Estimates, from a fitted model

# ML-estimated highest phonon frequency [cm⁻¹]
Rb3Nb0.6Ta0.4O8 | 872
Mn0.55Co0.45Sb2O4 | 729
B3InO6 (C2) | 1528
Fe0.06Gd0.94CoO2.982 | 666
Sm2PdCoS6 | 359
Li2CrF4 | 623
NaCdSiO3F (P-6c2) | 1013
Sr6Zn3Ga7N13 | 691